Crystal; Space group; Functional; Result
Al2La6S14Si; P3, trigonal; ML-DFT-r2SCAN; clamped-ion dielectric permittivity ε(∞) 6.1
β-B4BaO7; -; ML-DFT-HSE06; clamped-ion dielectric permittivity ε(∞) 3.0
Ca2Sc2(B2O5)(BO3)2; P-1; ML-DFT-HSE06; clamped-ion dielectric permittivity ε(∞) 3.1
C7H6CoN4; C2/c, monoclinic; ML-DFT-HSE06; clamped-ion dielectric permittivity ε(∞) 2.9
CdCs2SnTe4; C2/c, monoclinic; ML-r²SCAN+rVV10 and HSE06; clamped-ion dielectric permittivity ε(∞) 5.8
KTaO3; R-3; ML-DFT-r2SCAN; clamped-ion permittivity ε∞ computed with the r2SCAN functional 3.4
NbO5P; I-4m2, tetragonal; ML-DFT-r2SCAN; clamped-ion dielectric permittivity ε(∞) 3.9
CoO6PbPu; P-31c, trigonal; ML-DFT-HSE06; clamped-ion dielectric permittivity ε(∞) 6.0